- Sc6TaPoO8 (P2/m): ML-r2SCAN imaginary part of the interband dielectric function at 2 eV 5.43
- YTiIr2Si2 (Imma): ML-r2SCAN −Re(ε)/Im(ε) at a wavelength of 633 nm 0.01
- NaPO3 (Fd-3m): ML-r2SCAN electronic polarisability 4.50 Å³ per formula unit
- AuGaTeS (Cc): ML-r2SCAN highest shear-mode piezoelectric charge coefficient 18.4 pC/N
- U3B3Pd16 (P63/mcm): ML-r2SCAN net magnetization 0.117 T
- Cd2CaSe2S (Cmc21): ML-r²SCAN+rVV10 and r²SCAN k²_max (thickness-shear mode) 8.6 %
- In2GaAlSiTe4 (P1): ML-HSE06 predicted E_g (direct) 1.71 eV
- La2SnTe4 (Pnma): ML-HSE06 predicted E_g (direct) 1.63 eV
- Te(10-10) [P3121] with a Co2MnSi(110) [Fm-3m] overlayer: ML-r²SCAN+rVV10 with HSE06 band edges (remark: this method failed a lab check) p-SBH 0.15 eV
- GaN(10-10) [P63mc]/WS2(0001) [P63/mmc] stack: ML-r²SCAN+rVV10 with HSE06 band edges conduction band offset (GaN relative to WS2) 0.94 eV
- ZrCu4Zn5 (P4/mmm): ML-r2SCAN average speed of sound 2.67 km s⁻¹
- Cu2GaAlO4 (P-3m1), interstitial hydrogen atom (H_i), in the growth environment that most promotes this defect: ML-r²SCAN with HSE06 band edges (remark: further charges may be stable) formation energy in the +1 charge state with the Fermi level at the valence band maximum 0.58 eV